These calculated values have been blurred a little, so none is exact.

For reference, the approximate r2SCAN meta-GGA solute partitioning energy from germanium into Si$_{0.5}$Ge$_{0.5}$ for B in place of Ge or Si at the interface of Si0.5Ge0.5 on Ge(001) (1.55×10¹⁴ per cm²) (remark: the alloy is an ordered stand-in) is 0.15 eV.
In approximate HSE06 hybrid DFT, the solute partitioning energy from germanium into Si$_{0.5}$Ge$_{0.5}$ associated with Na as an interstitial at the interface of Si0.5Ge0.5 on Ge(001) (1.55×10¹⁴ per cm²) (remark: the alloy is an ordered stand-in) is about -0.06 eV.
Result for an interfacial Sb_Ge or Sb_Si defect in the Ge/Si(111) heterostructure (incorporated dose: 1.95x10^14 at/cm2), approximate HSE06 hybrid DFT level, E(impurity in Ge) − E(impurity in Si): 0.33 eV.
Approximate r2SCAN meta-GGA | Cu as an interstitial at the interface of GaAs on Ge(001) (1.55×10¹⁴ per cm²) (remark: another sort of site lies lower) | solute partitioning energy from germanium into GaAs | 0.23 eV
According to approximate HSE06 hybrid DFT, the E(impurity in Ge) − E(impurity in Si) for an interfacial Al_Ge or Al_Si defect in the Ge/Si(111) heterostructure (incorporated dose: 1.95x10^14 at/cm2) equals -0.67 eV.
The predicted solute energy within Al$_{0.5}$Ga$_{0.5}$As referenced to that within GaAs for a substitutional Mn impurity (Al or Ga site) at the Al$_{0.5}$Ga$_{0.5}$As/GaAs(001) interface (incorporated dose: 1.56x10^14 at/cm2), using approximate HSE06 hybrid DFT, is about 0.1 eV.
As for Sc in place of Al or In at the interface of In0.5Al0.5As on InP(001) (1.43×10¹⁴ per cm²), the solute energy within In$_{0.5}$Al$_{0.5}$As referenced to that within InP with approximate r2SCAN meta-GGA comes out at about 0.2 eV.
The entry for Sb in place of As or P at the interface of In0.5Ga0.5As on InP(001) (1.43×10¹⁴ per cm²) records the approximate HSE06 hybrid DFT solute energy within In$_{0.5}$Ga$_{0.5}$As referenced to that within InP as -0.1 eV.
In the case of interstitial chlorine at the interface of germanium grown on (001)-oriented Si$_{0.25}$Ge$_{0.75}$ (incorporated dose: 1.59x10^14 at/cm2) (remark: another sort of site lies lower; the alloy is an ordered stand-in), the energy to move the impurity from the Si$_{0.25}$Ge$_{0.75}$ interior to the germanium interior from approximate HSE06 hybrid DFT is 0.2 eV.
The approximate HSE06 hybrid DFT prediction for the solute partitioning energy from germanium into Si$_{0.5}$Ge$_{0.5}$ of tin replacing germanium or silicon at the interface of Si$_{0.5}$Ge$_{0.5}$ grown on (001)-oriented germanium (incorporated dose: 1.55x10^14 at/cm2) (remark: the alloy is an ordered stand-in) is about 0.0 eV.
Approximate r2SCAN meta-GGA predicts the solute energy within In$_{0.5}$Ga$_{0.5}$P referenced to that within GaAs for a substitutional O impurity (As or P site) at the In$_{0.5}$Ga$_{0.5}$P/GaAs(001) interface (incorporated dose: 1.56x10^14 at/cm2) to be about -0.65 eV.
For oxygen occupying the arsenic site at the boundary between the Al$_{0.5}$Ga$_{0.5}$As layer and the underlying GaAs(001) (incorporated dose: 1.56x10^14 at/cm2), approximate r2SCAN meta-GGA gives the solute energy within Al$_{0.5}$Ga$_{0.5}$As referenced to that within GaAs as about -1.1 eV.
Turning to an interstitial Li atom at the GaAs-on-Ge(110) interface (incorporated dose: 1.46x10^14 at/cm2), the approximate r2SCAN meta-GGA solute partitioning energy from germanium into GaAs amounts to 0.0 eV.
The value we adopt for the approximate r2SCAN meta-GGA energy to move the impurity from the Si$_{0.75}$Ge$_{0.25}$ interior to the silicon interior of the Si/Si$_{0.75}$Ge$_{0.25}$(001) heterostructure with Bi replacing an interfacial Ge or Si atom (incorporated dose: 1.66x10^14 at/cm2) (remark: the alloy is an ordered stand-in) is 0.1 eV.
